Estimates, from a fitted model

Columns: ML-estimated bulk modulus [gigapascals]; ML-estimated Young modulus [GPa]
Ca<sub>0.95</sub>Zn<sub>0.05</sub>BiGaRh<sub>2</sub>S<sub>7</sub> is 70, 81
Pna2<sub>1</sub> YbBTe<sub>3</sub> is 32.1, 38.1
TaICr2O8 is 144, 206
kieserite-type ZnH<sub>2</sub>SeO<sub>5</sub> is 49.5, 66
P4/mmm NaEu(FeAs)<sub>4</sub> is 56, 86
Sb6Cl7 is 17.5, 19.8
CS is 4.15, 6.7
Al<sub>0.08</sub>Pd<sub>0.92</sub> is 190, 143
CoH<sub>4</sub>CPSe<sub>4</sub> is 16.6, 25.7
LiNi0.4Mn1.6O4 is 119, 136
Co2O3 is 236, 295
CeDyO<sub>3</sub> is 144, 170
P63/mmc Hf2GeC is 190, 249
V<sub>2</sub>ZnC is 174, 254
CoVO<sub>4</sub> is 85, 145
CrAg is 102, 126